# Surrogate-model predictions for real and hypothetical materials (not calculations)

1. SrNi2As2 (P4/nmm): ML-DFT (r2SCAN) CIELAB lightness L* 72.2